NH4InI3 (space group #25), vacancy-mediated N self-diffusion, path: the easiest
functional: ML-r2SCAN on a learned potential's paths
diffusion barrier: 1.07 eV

PaAlS4 (space group #141), vacancy-mediated Pa self-diffusion, ion charge: 1, path: the easiest
functional: ML-r2SCAN on a learned potential's paths
diffusion barrier: 2.03 eV

Sn4Ti6Ca3Sr3O22 (space group #2), vacancy-mediated Sr self-diffusion, ion charge: 3, path: the easiest
functional: ML-r2SCAN+U on a learned potential's paths
diffusion barrier: 2.81 eV

Bi2O2BrCl (space group #129), interstitial Br (Br_i) diffusion, ion charge: 2, path: the easiest
functional: ML-r2SCAN on a learned potential's paths
diffusion barrier: 0.37 eV

ZnGa2Te4 (space group Cc), Zn migration by the vacancy mechanism, charge: 2, path: the easiest
functional: ML-HSE06 on a learned potential's paths
diffusion barrier: 1.18 eV

CrY6LiTe6S5 (space group #166), interstitial Y (Y_i) diffusion, ion charge: 3, path: the easiest
functional: ML-r2SCAN+rVV10 on a learned potential's paths
diffusion barrier: 1.66 eV

K4Zr3TiO12 (space group I4mm), K migration by the interstitial mechanism, charge: 2, path: the easiest
functional: ML-r2SCAN on a learned potential's paths
diffusion barrier: 0.28 eV

Ga9Co2Eu (space group #139), vacancy-mediated Eu self-diffusion, path: the easiest
functional: ML-r2SCAN on a learned potential's paths
diffusion barrier: 2.36 eV

Sr3LaGe2N4F5 (space group #8), interstitial F (F_i) diffusion, ion charge: -1, path: the easiest
functional: ML-r2SCAN on a learned potential's paths
diffusion barrier: 0.42 eV

SrO (space group #186), vacancy-mediated O self-diffusion, ion charge: -2, path: the easiest
functional: ML-HSE06 on a learned potential's paths
diffusion barrier: 1.10 eV

Nb5Si6 (space group #193), vacancy-mediated Si self-diffusion, path: the easiest
functional: ML-r2SCAN on a learned potential's paths
diffusion barrier: 0.65 eV

V2Ca3O8 (space group #64), vacancy-mediated Ca self-diffusion, ion charge: 2, path: the easiest
functional: ML-r2SCAN on a learned potential's paths
diffusion barrier: 1.13 eV

Ga2NaKTe4 (space group #15), interstitial Ga (Ga_i) diffusion, ion charge: 1, path: the easiest
functional: ML-r2SCAN+rVV10 on a learned potential's paths
diffusion barrier: 0.51 eV

Cs2Sn2Se3 (space group P213), Cs migration by the vacancy mechanism, charge: 2, path: the easiest
functional: ML-HSE06 on a learned potential's paths
diffusion barrier: 0.34 eV

Sr5As2S2 (space group #63), interstitial Sr (Sr_i) diffusion, ion charge: 1, path: the easiest
functional: ML-r2SCAN+rVV10 on a learned potential's paths
diffusion barrier: 0.62 eV

HgSe (space group #216), vacancy-mediated Hg self-diffusion, ion charge: 2, path: the easiest
functional: ML-r2SCAN+rVV10 on a learned potential's paths
diffusion barrier: 0.71 eV